Estimated by a model fitted to DFT

According to surrogate r2SCAN+rVV10, Cu<sub>2</sub>CdSiS<sub>4</sub> (110) [Pmn2<sub>1</sub>] on top of Cu<sub>2</sub>MgSiSe<sub>4</sub> (110) [Pmn2<sub>1</sub>] has a work of separation of 0.88 J/m².

At the surrogate r2SCAN+rVV10 level, P63/mmc CrSb(10-10) on Pnma BaCO3(001) (remark: this method failed a lab check: work of separation) shows a work of separation of 0.32 J/m².

At the surrogate r2SCAN+rVV10 level, tin (110) [I4<sub>1</sub>/amd] on top of zinc monoarsenide (001) [Pbca] (remark: this method failed a lab check: work of separation) shows a work of separation of 0.88 J/m².

At the surrogate r2SCAN+rVV10 level, Nb<sub>4</sub>AlC<sub>3</sub> (0001) [P6<sub>3</sub>/mmc] on top of beryllium oxide (0001)A [P6<sub>3</sub>mc] (remark: this method failed a lab check: work of separation) shows a work of separation of 2.74 J/m².

According to surrogate r2SCAN+rVV10, P4/mmm CuAu(001) on Pmmn Cu3Sn(100) has a work of separation of 2.86 J/m².

At the surrogate r2SCAN+rVV10 level, palladium (110) [Fm-3m] on top of Ru<sub>5</sub>Si<sub>3</sub> (010) [Pbam] shows a work of separation of 4.22 J/m².

According to surrogate r2SCAN+rVV10, MgAu (100) [Pm-3m] on top of Ca<sub>3</sub>PN (110) [Pm-3m] (remark: this method failed a lab check: work of separation) has a work of separation of 1.22 J/m².

According to surrogate r2SCAN+rVV10, Fd-3m ZrMo2(110) on Fd-3m LiGa(110) has a work of separation of 2.99 J/m².

At the surrogate r2SCAN+rVV10 level, Pm-3m HoHg(110) on P-31m Ta2N(0001) shows a work of separation of 3.37 J/m².

At the surrogate r2SCAN+rVV10 level, Fd-3m NdMg2(111) on P6/mmm YSi2(10-11) shows a work of separation of 2.04 J/m².

At the surrogate r2SCAN+rVV10 level, Pnma Ir2Si(001) on Im-3m Na(111) shows a work of separation of 1.85 J/m².

At the surrogate r2SCAN+rVV10 level, P4/mmm FePt(001) on R3m MoS2(0001) (remark: this method failed a lab check: work of separation) shows a work of separation of 1.8 J/m².

At the surrogate r2SCAN+rVV10 level, Fm-3m TiN(100) on P2/c GdTaO4(010) (remark: this method failed a lab check: work of separation) shows a work of separation of 1.07 J/m².

According to surrogate r2SCAN+rVV10, the baddeleyite-type zirconia (001)/potassium (110) interface (remark: this method failed a lab check: a work of adhesion's change between two substrates) has a work of separation of 0.7 J/m².

At the surrogate r2SCAN+rVV10 level, La(001) on PbWO4(001) (scheelite structure) (remark: this method failed a lab check: a work of adhesion's change between two substrates) shows a work of separation of 1.63 J/m².

At the surrogate r2SCAN+rVV10 level, Mo(110) on PdCoO2(01−11) (delafossite structure) (remark: this method has passed no lab check, and failed one on pairs that react) shows a work of separation of 3.75 J/m².

According to surrogate r2SCAN+rVV10, ScPt<sub>3</sub> (111) [Pm-3m] on top of zinc metagermanate (0001) [R-3] (remark: this method failed a lab check: work of separation) has a work of separation of 1.59 J/m².

At the surrogate r2SCAN+rVV10 level, copper niobium sulfide (100) [P-43m] on top of titanium dioxide (112) [I4<sub>1</sub>/amd] shows a work of separation of 0.54 J/m².

According to surrogate r2SCAN+rVV10, dinickel boride (101) [I4/mcm] on top of SrZrN<sub>2</sub> (10-14) [R-3m] (remark: this method failed a lab check: work of separation) has a work of separation of 2.35 J/m².

According to surrogate r2SCAN+rVV10, Pa-3 CuS2(100) on Fd-3m Ge(100) (remark: this method failed a lab check: work of separation) has a work of separation of 1.08 J/m².

At the surrogate r2SCAN+rVV10 level, P-3m1 Ta2C(0001) on Pnnm InS(101) (remark: this method failed a lab check: work of separation) shows a work of separation of 3 J/m².

According to surrogate r2SCAN+rVV10, the molybdenum mononitride (0001)/zinc (0001) interface (remark: this method has passed no lab check, and failed one on pairs that react) has a work of separation of 1.97 J/m².

At the surrogate r2SCAN+rVV10 level, BaHfN<sub>2</sub> (001) [P4/nmm] on top of titanium cobalt antimonide (100) [F-43m] shows a work of separation of 1.74 J/m².

At the surrogate r2SCAN+rVV10 level, Ba(110) on ZrO2-ended BaZrO3(001) (cubic perovskite structure) (remark: this method failed a lab check: a work of adhesion's change between two substrates) shows a work of separation of 1.25 J/m².